Rough figures, taken from calculations and perturbed at random.

If approximate r2SCAN (Ansatz, on a learned potential's structure, mesh ang: 32) is used for the ruthenium (10$\bar{1}$2) grain boundary co-doped with carbon (interstitial site 3) and sulfur (tight substitutional site), the resulting mean segregation energy ΔE$_{seg}$ per point defect is -0.72 eV.
Method: approximate DFT-HSE06; property: metastable trap depth E$_c$ − E$_t$ (4+/3+); structure: the fluorine-boron pair ($\mathrm{F_{i}}$–$\mathrm{B_{C}}$) in 4H-silicon carbide (P6$_3$mc) (remark: B_C–F_i(+4) may not be converged); value: about 2.60 eV.
The approximate DFT-r2SCAN trap level E$_t$ − E$_v$ (2+/0) for Cl on O's site next to F on O's site in β-Ga2O3 (C2/m) (remark: the host may rearrange around Cl_O–F_O(0); at or just beyond a band edge in HSE06) is 3.57 eV.
[approximate DFT-r2SCAN] The unrelaxed work of adhesion for a crystalline Ti$_3$Mo/amorphous Al$_2$O$_3$ gate stack (remark: a learned potential made the glass) is about 4.29 J m-2.
For the valence-band offset (SiO$_2$ minus AgTaF$_6$) for P3221 SiO2(01-11) on P42/mcm AgTaF6(102), the approximate r2SCAN+rVV10 with HSE06 band edges value is about -1.55 eV.
In approximate HSE06+SOC, the segregation energy E$_{seg}$ from the bulk associated with Se for Si in plane 1 (site 3, with 6 Ti and 2 Si as neighbours) at a contact of amorphous Ti0.50Si0.50 on Si, sample 11 is about -1.88 eV.
The approximate DFT-HSE06 functional places the metastable trap depth E$_c$ − E$_t$ (3-/4-) for the tungsten-scandium pair ($\mathrm{W_{Hf}}$–$\mathrm{Sc_{Hf}}$) in HZO (HfZrO$_4$) (Pc, ordered alloy) (remark: some electrons of Sc_Hf–W_Hf(-4) may be the host's own) at about 0.46 eV.
Our approximate r2SCAN+rVV10 with HSE06 band edges estimate of the conduction-band offset (ZnGa$_2$Te$_4$ minus MgSe) for a tetragonal ZnGa$_2$Te$_4$(100)/cubic MgSe(100) stack is -1.39 eV.
